According to ML-r²SCAN, a (001)-oriented surface of LaPm2Ni4 in No. 71 has an E_surf of 0.8 J/m^2.